ML-r2SCAN predicts that a neutral yttrium vacancy (VY) in YCuSi [No. 194] (Y-rich limit) has a formation energy of 4.25 eV.

ML-r2SCAN predicts that a neutral niobium vacancy (VNb) in RbNbO3 (rubidium niobate) [No. 38] (Nb-rich limit) has a formation energy of 13.81 eV.

ML-r2SCAN gives a neutral Ag vacancy in Rb5AgSb2 [P63/mmc] (Ag-rich) a formation energy of 0.95 eV.

ML-r2SCAN+rVV10 gives a neutral strontium vacancy (VSr) in Sr5As2S2 [No. 62] (Sr-rich limit) a formation energy of 3.83 eV.

ML-r2SCAN+rVV10 gives a neutral selenium vacancy (VSe) in Rb3Ga2SnB3Se10 [No. 122] (Se-rich limit) a formation energy of 2.38 eV.

ML-r2SCAN gives a neutral nitrogen vacancy (VN) in Hf4N2H [No. 12] (N-rich limit) a formation energy of 3.87 eV.

ML-r2SCAN predicts that a neutral O vacancy in K4HfO4 [P-1] (O-rich) has a formation energy of 5.86 eV.

ML-r2SCAN+rVV10 predicts that a neutral yttrium vacancy (VY) in HgYS2 [No. 12] (Y-rich limit) has a formation energy of 9.05 eV.

ML-r2SCAN+U predicts that a neutral oxygen vacancy (VO) in La4Co3O10 [No. 64] (O-rich limit) has a formation energy of 3.06 eV.

ML-r2SCAN+rVV10 predicts that a neutral arsenic vacancy (VAs) in Al4As2Se3 [No. 132] (As-rich limit) has a formation energy of 4.04 eV.

ML-r2SCAN gives a neutral niobium vacancy (VNb) in Sr2GaNbO6 [No. 87] (Nb-rich limit) a formation energy of 15.73 eV.

ML-r2SCAN gives a neutral selenium vacancy (VSe) in Rb2PtSe2 [No. 71] (Se-rich limit) a formation energy of 3.13 eV.